Surrogate-model predictions

Within ML-r2SCAN+rVV10, cubic RuAl (100) on a CrB-type TaB (001) substrate is found to have a W_sep of 6.3 J/m². orthorhombic Pt3Ge2 (001) on a tetragonal Ba2PbO4 (112) substrate was studied in ML-r2SCAN+rVV10 (remark: this method failed a lab check: work of separation), where its W_sep equals 1.3 J/m². I4/mcm Ta5Ge3(110) on Fm-3m Pt(111) was studied in ML-r2SCAN+rVV10, where its W_sep equals 5.2 J/m². cubic C (111) on an orthorhombic SrCaGe (100) substrate was studied in ML-r2SCAN+rVV10, where its W_sep equals 1.8 J/m². Within ML-r2SCAN+rVV10, Pm-3m NiAl(111) on P42/nmc HfO2(101) (remark: this method failed a lab check: work of separation) is found to have a W_sep of 1.5 J/m². I-42d SiO2(101) on P-3m1 SnS2(0001) was studied in ML-r2SCAN+rVV10, where its W_sep equals 0.8 J/m². C2/m TaSb2(001) on P-6m2 ZrTe(11-20) was studied in ML-r2SCAN+rVV10, where its W_sep equals 2.1 J/m². P42/mnm CrO2(101) on R-3m LiPb(01-12) was studied in ML-r2SCAN+rVV10, where its W_sep equals 2 J/m². body-centered cubic K (110) on an orthorhombic Rh2O3 (100) substrate was studied in ML-r2SCAN+rVV10 (remark: this method failed a lab check: work of separation), where its W_sep equals 1.2 J/m². Within ML-r2SCAN+rVV10, hexagonal Ta3AlC2 (0001) on a L12 ScRh3 (110) substrate is found to have a W_sep of 5.6 J/m². Within ML-r2SCAN+rVV10, hexagonal TaSi2 (0001) on a cubic CaS (100) substrate (remark: this method failed a lab check: work of separation) is found to have a W_sep of 1.2 J/m². C2/m Nb6C5(110) on Fm-3m NdSe(100) was studied in ML-r2SCAN+rVV10, where its W_sep equals 2 J/m². hexagonal Zn (10-10) on a rhombohedral Al2O3 (01-12) substrate was studied in ML-r2SCAN+rVV10 (remark: this method failed a lab check: work of separation), where its W_sep equals 0.7 J/m². Within ML-r2SCAN+rVV10, Fm-3m Ag(111) on Pm-3m UO3(100) (remark: this method failed a lab check: work of separation) is found to have a W_sep of 0.7 J/m². Within ML-r2SCAN+rVV10, orthorhombic Ru2Si (010) on a cubic KCl (100) substrate (remark: this method failed a lab check: work of separation) is found to have a W_sep of 0.5 J/m². Within ML-r2SCAN+rVV10, trigonal IrGe4 (10-10) on a tetragonal Co2B (101) substrate is found to have a W_sep of 3.3 J/m². Within ML-r2SCAN+rVV10, hexagonal TaB2 (0001) on an A15 W (111) substrate is found to have a W_sep of 5.7 J/m². A15 W (100) on a hexagonal Ta5N6 (10-10) substrate was studied in ML-r2SCAN+rVV10, where its W_sep equals 5.4 J/m². Within ML-r2SCAN+rVV10, orthorhombic Pt3Ge2 (001) on a hexagonal LaCu2 (10-10) substrate is found to have a W_sep of 2.7 J/m². Li (110) bonded to B-terminated Mo2B (001) was studied in ML-r2SCAN+rVV10 (remark: this method has passed no lab check, and failed one on pairs that react), where its W_sep equals 2.4 J/m². Within ML-r2SCAN+rVV10, trigonal CaMg2As2 (10-11) on a hexagonal InN (11-20) substrate is found to have a W_sep of 1.5 J/m². Within ML-r2SCAN+rVV10, D019 Ti3Al (10-10) on a cubic ScS (100) substrate is found to have a W_sep of 2.1 J/m². Within ML-r2SCAN+rVV10, cubic ScAs (100) on a cubic TaN (100) substrate is found to have a W_sep of 1.5 J/m². Within ML-r2SCAN+rVV10, P63/mmc Tb(0001) on P-6m2 ZrTe(11-20) is found to have a W_sep of 2.2 J/m². monoclinic TaS3 (10-2) on an orthorhombic TiP2S6 (110) substrate was studied in ML-r2SCAN+rVV10 (remark: this method failed a lab check: work of separation), where its W_sep equals 0.3 J/m². Within ML-r2SCAN+rVV10, trigonal Ni2In3 (01-11) on a cubic GaSb (100) substrate (remark: this method failed a lab check: work of separation) is found to have a W_sep of 1.4 J/m². Within ML-r2SCAN+rVV10, Ti (0001) bonded to Si-terminated CoSi (111) (remark: this method has passed no lab check, and failed one on pairs that react) is found to have a W_sep of 4.8 J/m². Within ML-r2SCAN+rVV10, Fm-3m LaSb(100) on Pm-3m Ti3AlC(100) is found to have a W_sep of 1.6 J/m². Pm-3n V3Sb(110) on Pm-3m Ti3InN(110) was studied in ML-r2SCAN+rVV10, where its W_sep equals 4.8 J/m². Within ML-r2SCAN+rVV10, cubic CuI (110) on an orthorhombic BaZnF4 (010) substrate is found to have a W_sep of 0.4 J/m². Within ML-r2SCAN+rVV10, Sr (111) bonded to V-terminated V3Si (001) (remark: this method has passed no lab check, and failed one on pairs that react) is found to have a W_sep of 1.6 J/m². Within ML-r2SCAN+rVV10, CaF2-type NiSi2 (110) on a bixbyite Tm2O3 (110) substrate (remark: this method failed a lab check: work of separation) is found to have a W_sep of 1.7 J/m².